formula & symmetry & case & theory & remark & result \\
\hline
Sm₄H₄CuCl₄O₆ & Pmna & - & ML-r²SCAN+rVV10 and HSE06 & - & electronic permittivity 3.38 \\
SmAlSF4 & P42mc & - & ML-HSE06 & - & electronic permittivity 3.21 \\
Er₃Si₅ in contact with AlGaSb₂ (110) & - & - & ML-r2SCAN & - & interface energy 0.22 J/m² \\
film of LaYO₃ (100) on MgTa₂O₆ (101) & - & - & ML-r²SCAN+rVV10 & this method failed a lab check & work of separation 1.87 J/m² \\
Zn2Sn2SbAs3 & C2 & - & ML-r²SCAN+rVV10 & - & electron effective mass 0.050 m_e \\
PdTe₂/1L-MoS₂ contact & - & - & ML-r²SCAN+rVV10 & - & unrelaxed work of separation 0.28 J/m² \\
a-Be₀.₆Zr₀.₄O₁.₇ on top of 4H-SiC & - & - & ML-r²SCAN with hybrid band edges & a learned potential made the glass; this method failed a lab check & electron barrier 0.97 eV \\
film of Mg (0001) on OsSi (110) & - & - & ML-r²SCAN+rVV10 & this method failed a lab check & work of separation 2.52 J/m² \\
PrYNi₄As₄(100) slab & P4₁ & - & ML-r2SCAN & - & surface energy 1.04 J/m2 \\
film of Sr (111) on Ti-terminated PbTiO₃ (100) & - & - & ML-r²SCAN+rVV10 & this method failed a lab check & work of separation 1.89 J/m² \\
In₂Ga₄O₉ & P-1 & - & ML-r²SCAN+rVV10 & - & electron effective mass 0.254 m_e \\
non-crystalline Ge₁₄Se₆₂Te₂₄ & - & - & ML-r²SCAN with HSE06's shift & a learned potential made the glass; this method failed a lab check & estimated Tauc gap 1.16 eV \\
CaSiBiAsS6 & C2/c & - & ML-HSE06 & - & estimated band gap 2.38 eV \\
PtAu₂Cu₄ & C2/m & - & ML-r2SCAN & - & bulk modulus 170 GPa \\
non-crystalline 51.5Nb₂O₅–28.8GeO₂–19.7TiO₂ (mol%) & - & - & ML-r²SCAN+rVV10 & a learned potential made the glass & Young's modulus 68 GPa \\
cubic ZnS (110)/Mg₂NF (001) heterojunction & - & - & ML-r²SCAN+rVV10 with HSE06 band edges & - & valence offset (film less substrate) -0.25 eV \\
TaC (100)/orthorhombic BiVO₄ (001) Schottky contact & - & - & ML-r²SCAN+rVV10 with HSE06 band edges & this method failed a lab check & electron barrier 0.31 eV \\
InAs₀.₄₃₇₅P₀.₅₆₂₅–In₀.₁₈₇₅Ga₀.₈₁₂₅As₀.₇₅Sb₀.₂₅ heterointerface, (001) orientation, at the in-plane lattice constant of GaAs & - & - & ML-HSE06+SOC & this method failed a lab check & electron barrier from the first layer into the second 0.23 eV \\
Pt₅Cu & Cmmm & - & ML-r2SCAN & - & estimated band gap 0.00 eV \\
Na(110) on CaMoO4(001) (scheelite structure) & - & - & ML-r²SCAN+rVV10 & this method failed a lab check & work of separation 0.64 J/m² \\
amorphous In72Zn22Zr6 oxide & - & - & ML-r²SCAN+rVV10 & a learned potential made the glass & formation energy -1.86 eV/atom \\
MnAg₂GeB₃Au₄ & P4/mmm & - & ML-r2SCAN & - & plasma frequency 4.68 eV \\
Al₄CaO₇ & Pmm2 & - & ML-r2SCAN & - & formation energy -3.27 eV/atom \\
ZnAs₂O₄ (zinc metaarsenite) & P2₁/c & Fe_Zn center & ML-r²SCAN+rVV10 with HSE06 band edges & further charges may be stable & transition level above valence band (+1/0) 1.93 eV \\